Estimated by a model fitted to DFT

When the ZrTe2 (0001)/Tb (0001) interface is calculated with ML-predicted r2SCAN+rVV10, the work of separation W_sep is 1.91 J/m^2.
When the Nb (110)/TiO (201) interface is calculated with ML-predicted r2SCAN+rVV10, the work of separation W_sep is 2.76 J/m^2.
We ran ML-predicted r2SCAN+rVV10 on the ZrTe (10-11)/CuAlS2 (110) interface (remark: this method failed a lab check: work of separation) and found that its work of separation W_sep is 1.64 J/m^2.
We ran ML-predicted r2SCAN+rVV10 on Pnma Cr3C2(001) on P63/mmc PtSn(10-10) and found that its work of separation W_sep is 2.62 J/m^2.
We ran ML-predicted r2SCAN+rVV10 on the AuZn (100)/YGe (111) interface and found that its work of separation W_sep is 2.1 J/m^2.
We ran ML-predicted r2SCAN+rVV10 on the HoHg (111)/DyH2 (110) interface and found that its work of separation W_sep is 1.69 J/m^2.
When Fd-3m ZrW2(110) on P63/mmc Zr(0001) is calculated with ML-predicted r2SCAN+rVV10, the work of separation W_sep is 4.52 J/m^2.
When P63/mmc Li3P(10-10) on P-3m1 MgI2(0001) is calculated with ML-predicted r2SCAN+rVV10, the work of separation W_sep is 0.18 J/m^2.
When Fm-3m ScSe(100) on P4/mmm SrNb4O6(001) is calculated with ML-predicted r2SCAN+rVV10, the work of separation W_sep is 1.11 J/m^2.
We ran ML-predicted r2SCAN+rVV10 on the Ti2N (110)/NbSe2 (0001) interface and found that its work of separation W_sep is 3.05 J/m^2.
When a film of Sn (100) on Ti-terminated Ti2SC (0001) is calculated with ML-predicted r2SCAN+rVV10 (remark: this method has passed no lab check, and failed one on pairs that react), the work of separation W_sep is 3.47 J/m^2.
We ran ML-predicted r2SCAN+rVV10 on the Pd3Sn (100)/FePt (100) interface and found that its work of separation W_sep is 3.96 J/m^2.
When the Co2Si (101)/YSi (111) interface is calculated with ML-predicted r2SCAN+rVV10, the work of separation W_sep is 3.43 J/m^2.
When I4/mcm CuAl2(101) on P4/nmm InBi(001) is calculated with ML-predicted r2SCAN+rVV10, the work of separation W_sep is 0.85 J/m^2.
We ran ML-predicted r2SCAN+rVV10 on the WSe2 (0001)/Tb2O2Te (101) interface and found that its work of separation W_sep is 0.39 J/m^2.
We ran ML-predicted r2SCAN+rVV10 on the PdTe2 (0001)/Fe2O3 (01-12) interface (remark: this method failed a lab check: work of separation) and found that its work of separation W_sep is 0.46 J/m^2.